Estimates for ideal, clean interfaces

With ML-predicted r²SCAN+rVV10, we obtain for a film of PdCoO2(0001) on Cu2GeTe3(101) a work of interfacial separation of 2.8 J m⁻².
With ML-predicted r²SCAN+rVV10, we obtain for a film of MgTa2O6(100) on ThOTe(001) a work of interfacial separation of 0.3 J m⁻².
With ML-predicted r²SCAN+rVV10, we obtain for a film of ThNi2(0001) on Co2AlSi2(0001) a work of interfacial separation of 5 J m⁻².
Calculations on a film of Cd(0001) on Hf2N2S(0001) with ML-predicted r²SCAN+rVV10 (remark: this method failed a lab check: work of separation) yield a work of interfacial separation of 0.7 J m⁻².
With ML-predicted r²SCAN+rVV10, we obtain for a film of NbSb2(001) on V2C(111) a work of interfacial separation of 3.4 J m⁻².
With ML-predicted r²SCAN+rVV10, we obtain for a film of Ga2Se3(010) on HgCdTe2(112) [zincblende (110)] a work of interfacial separation of 0.3 J m⁻².
Calculations on P63mc MgTe(10-10) on R-3m KHoS2(10-14) with ML-predicted r²SCAN+rVV10 yield a work of interfacial separation of 0.6 J m⁻².
Calculations on a film of ZrGe2(010) on ZnO(11-20) with ML-predicted r²SCAN+rVV10 (remark: this method failed a lab check: work of separation) yield a work of interfacial separation of 2.6 J m⁻².
With ML-predicted r²SCAN+rVV10, we obtain for a film of AlAsO4(0001) on Ca3VN3(010) a work of interfacial separation of 1.9 J m⁻².
Calculations on a film of Zr2Ni(101) on IrSi(101) with ML-predicted r²SCAN+rVV10 yield a work of interfacial separation of 4.2 J m⁻².
Calculations on a film of δ-NbN(100) on MgCu2(100) with ML-predicted r²SCAN+rVV10 yield a work of interfacial separation of 1.8 J m⁻².
Calculations on a film of TaSb2(10-1) on Fe2O3(01-12) with ML-predicted r²SCAN+rVV10 (remark: this method failed a lab check: work of separation) yield a work of interfacial separation of 0.7 J m⁻².